Estimates, from a fitted model

For each compound: ML-estimated mean atomic volume [Å³]; ML-estimated melting point [K]
Cs2Ti6O13 13.52 1731
BaPb4Rh2 25.6 1062
Ba5Zr3F22 14.89 1152
Cl4S (C2/c) 28.0 261
NaFeP 16.54 1290
Nb2Tl5Se4Cl9 27.2 776
CuH2Se2O8 12.10 666
Ca2AsTe2 29.5 1476